Estimates, from a fitted model

ML-estimated band gap energy [electron volts]
Zn₀.₇₇Cd₀.₂₃Te, 2.0
MoNiCa₂O₆, 2.0
Cd₅Ga₄Se₁₀, 2.0
Ga₇NaSe₁₁, 2.5
Rb2ZnH4 [Pnma], 5.0
CsScSe2, 2.4
HfMn₂Se₇Ti₂Te, 0.37
ReCaH₉, 3.8
SrBi₀.₉₅Sb₀.₀₅ClO₂, 3.5
TiP₂O₃Cl₇.₃Br₀.₇, 2.8
SnBiTe3, 0.17
LiRu₃Bi₃.₆₈Y₀.₃₂O₁₂, 0.61
Te0.9Bi2Se2S0.1, 0.28
EuAsO₃, 2.3
K2Be2Se3 [P21/c], 3.4
Zn₀.₀₈Be₀.₉₂Se, 3.9
InBa₂SbO₆, 3.1
SrRbSbSe₄, 1.8
K₀.₈Rb₀.₂BaI₃, 4.7
Ni₂La₂Te₂O₃, 0.68
Ag3SBr0.3I0.7, 1.0
CdGdRbS₃, 3.4
HgKSbSe₃, 1.7
Bi₂.₉₇Ba₆Hf₄.₀₃S₁₆, 1.5